# Values estimated by a neural network for real and hypothetical materials (not first-principles results)

| Formula | Symmetry | Functional | Longitudinal sound speed [km/s] |
|---|---|---|---|
| Mn₃Zn₂PtOF₁₄ | No. 14 | ML-r2SCAN+U | 4.71 |